Surrogate-model predictions

estimated HSE06 predicts that the nearest-neighbour configuration of substitutional Ni on the B site and substitutional C on the N site in h-BN (remark: shallow levels aren't counted) has a ε(-2/-3) referenced to the valence band edge of 5.31 eV.
estimated HSE06 gives the N_i defect adjacent to substitutional P on the Hf site in baddeleyite-type HfO2 (remark: shallow levels aren't counted) a transition level for -2/-4 relative to the VBM of 4.94 eV.
estimated HSE06 predicts that the Ge_Ga-F_i pair in beta-Ga2O3 (C2/m) (remark: shallow levels aren't counted) has an energy of the +2/+1 transition above the valence band top of 0.21 eV.
surrogate HSE06 predicts that the N_O substitutional defect in the first coordination shell of interstitial Mn in litharge-type SnO has a neutral binding energy of 1.32 eV.
ML-r2SCAN gives Cu(i) with charge 0 in Y2O3 (bixbyite) a rate-limiting migration barrier of 0.78 eV.
ML-predicted HSE06 gives one Ti atom in place of a host Be atom with Fe substituting for Be as its nearest neighbour in wurtzite BeO a binding energy when E_F lies at the valence band's top of -2.01 eV.
surrogate HSE06 predicts that a vacancy of O next to interstitial Mn in hafnon, HfSiO4 (remark: shallow levels aren't counted) has a (+1/0) level measured from the valence band maximum of 4.71 eV.
estimated HSE06 predicts that Hf on interstitial sites, q = +2 in GaAs (zinc-blende) has a migration barrier of 1.76 eV.
ML-predicted HSE06 predicts that a nearest-neighbor pair of an extra, interstitial nickel atom and an extra, interstitial hydrogen atom in Si2N2O (Cmc21) has a binding energy with the Fermi level at mid-gap of 0.54 eV.
ML-r2SCAN predicts that the interstitial Au atom carrying total charge -1 in TiO2 (I41/amd) (anatase) has a rate-limiting migration barrier of 0.99 eV.
ML-estimated HSE06 predicts that one S atom in place of a host As atom as a nearest neighbour of a single Mn atom replacing B in zinc-blende BAs (remark: shallow levels aren't counted) has a transition level above valence band (+1/-1) of 1.61 eV.
ML-predicted HSE06 predicts that the Y_Zr substitutional defect directly beside substitutional Zn on the Zr site in HfZrO4 (Pc) (an ordered alloy) (remark: shallow levels aren't counted) has a +1/0 ionization level above the VBM of 0.63 eV.
estimated HSE06 gives a complex of Ga occupying one C site and one Si atom in an interstitial position at nearest-neighbour separation in 4H-SiC (P63mc) (remark: shallow levels aren't counted) a transition level above valence band (+1/0) of 2.76 eV.
ML-predicted HSE06 predicts that the V_In-Be_i complex in zinc-blende InP (remark: shallow levels aren't counted) has a 0/-1 level relative to the VBM of 0.24 eV.
estimated r2SCAN gives Bi_int with charge +5 in garnet Y3Al5O12 an activation energy for migration of 2.15 eV.
estimated r2SCAN gives the W interstitial, q = +4 in Sc2O3 (bixbyite) a kinetic barrier to long-range diffusion of 2.41 eV.
ML-estimated HSE06 gives the nearest-neighbour configuration of Si at a site normally held by O and the P-on-Sn substitution in rutile SnO2 (remark: shallow levels aren't counted) an energy of the +3/+1 transition above the valence band top of 2.03 eV.
ML-predicted HSE06 predicts that the nearest-neighbour pair of one B atom in place of a host Ge atom and interstitial Mn in rutile GeO2 (P42/mnm) has a charge-conserving binding energy for B_Ge(-1) + Mn_i(+2) → B_Ge–Mn_i(+1) of 2.07 eV.
ML-estimated HSE06 predicts that the Sb_Si-Li_i pair in silicon has a complex binding energy with E_F at the conduction band's bottom of -0.1 eV.
surrogate HSE06 gives Te on the O site beside a B atom occupying a Ga site in InGaZnO4 (P2/m) (an ordered alloy) (remark: shallow levels aren't counted) a thermodynamic +2/0 level above the valence band of 1.34 eV.
ML-r2SCAN predicts that interstitial As, q = -1 in C (Fd-3m) (diamond-cubic) has an activation energy for migration of 4.01 eV.
ML-predicted HSE06 predicts that Al on Zn's site next to Sb on Zn's site in wurtzite ZnO has an energy released by the reaction Al_Zn(+1) + Sb_Zn(+2) → Al_Zn–Sb_Zn(+3) of -0.87 eV.
estimated HSE06 predicts that interstitial H as a nearest neighbour of Cd on the Cu sublattice in cuprite Cu2O (remark: shallow levels aren't counted) has a thermodynamic +1/0 level above the valence band of 0.74 eV.
surrogate r2SCAN gives Hf on the Au site paired with a Au vacancy in fcc Au a migration energy of 1.21 eV.